A fitted model's guesses for real and hypothetical materials (not first-principles results).

1. Sc2InSe2 [I4/mmm]: ML-DFT-r2SCAN elastic shear modulus 27.9 GPa
2. film of Ni(111) on Pt2Si(101): ML-r2SCAN+rVV10 (remark: this method failed a lab check) interfacial work of separation 3.22 J m-2
3. Cu3Si2Sb [P6_3/mmc], (0001) face: ML-r2SCAN+rVV10 E_surf 0.64 J m-2
4. IrO2(110) contact to 1L MoS2: ML-r2SCAN+rVV10 with HSE06 band edges (remark: this method failed a lab check) E_c − E_F at the interface 1.25 eV
5. FeB5 [F-43m]: ML-DFT-r2SCAN bulk elastic modulus 230 GPa
6. C10H16ClN3O3 [P-1]: ML-r2SCAN+rVV10 estimated energy band gap 3.19 eV
7. I41/amd Sn(101) on Pca21 ZrO2(100): ML-r2SCAN+rVV10 with HSE06 band edges (remark: this method failed a lab check) E_c − E_F at the interface 1.30 eV
8. In2Se3 [Cc], indium-site magnesium: ML-DFT-HSE06 (remark: further charges may be stable) acceptor level (0/-) above E_v 0.23 eV